A fitted model's guesses for materials that may not exist:

Ta2Nb2B6SbRu (R-3m, No. 166), (01-12) surface
functional: ML-r²SCAN
surface energy σ: 2.0 J/m^2

Sc14BiSb9Se4 (P-43m), (110) surface
functional: ML-r²SCAN
surface energy σ: 0.8 J/m^2

LaTi2Nb8O24 (P1, No. 1), (1-21) surface
functional: ML-r²SCAN
surface energy σ: 0.9 J/m^2

SrCaMg14Zn8O24 (F222), (100) surface
functional: ML-r²SCAN
surface energy σ: 1.0 J/m^2